Surrogate-model predictions

Crystal & Space group & System & Theory & Result \\
\hline
β-CSi & - & Co-Ga pair (Co$_\text{C}$–Ga$_\text{Si}$) & ML-predicted HSE06 & binding energy (positive if they attract) (Co_C(+2) + Ga_Si(-1) → Co_C–Ga_Si(+1)) 1.71 eV \\
zinc-blende GaAs & F-43m & P on As's site next to interstitial N & ML-estimated HSE06 & binding energy (positive if they attract) (between neutral defects) 0.42 eV \\